Approximate values from a learned model for possibly hypothetical materials.

Within ML-r2SCAN, CrNbC2 (space group R-3m, rhombohedral) is found to have a B of 272 GPa.

Within ML-r2SCAN, Ag2MgGe (space group P63/mmc) is found to have a B of 77 GPa.

Sr8Eu3SbPt2Au6 (space group C2/m, monoclinic) was studied in ML-r2SCAN+rVV10, where its B equals 38 GPa.

NpHfCa2O6 (space group P21/c, monoclinic) was studied in ML-r2SCAN+U, where its B equals 152 GPa.

Mo10H10AgYF4As4S (space group P21212, orthorhombic) was studied in ML-r2SCAN+rVV10, where its B equals 89 GPa.

Within ML-r2SCAN, Sr2Ni4Ge3Bi (space group P-4m2, tetragonal) is found to have a B of 87 GPa.

Within ML-r2SCAN+rVV10, ordered In2Se1.5S1.5 (space group I41md, tetragonal) is found to have a B of 22 GPa.

Pt3GaIn6NdBa2Se20 (space group P1, triclinic) was studied in ML-r2SCAN+rVV10, where its B equals 36 GPa.

Within ML-r2SCAN, PuIn2Ge2 (space group P4/nmm) is found to have a B of 59 GPa.

Within ML-r2SCAN, ZrY2BaO6 (space group R3, rhombohedral) is found to have a B of 128 GPa.

NbLiO3 (space group Cmcm, orthorhombic) was studied in ML-r2SCAN, where its B equals 139 GPa.

La4O4C3 (space group Amm2, orthorhombic) was studied in ML-r2SCAN, where its B equals 99 GPa.

Within ML-r2SCAN, Rh2NdGe2 (space group I4/mmm, tetragonal) is found to have a B of 136 GPa.

In3Tl2I5 (space group C2/m, monoclinic) was studied in ML-r2SCAN+rVV10, where its B equals 17 GPa.

Within ML-r2SCAN, Sn2RuAc (space group Cmcm, orthorhombic) is found to have a B of 83 GPa.

Within ML-r2SCAN, AlGa3Ba (space group I4mm, tetragonal) is found to have a B of 54 GPa.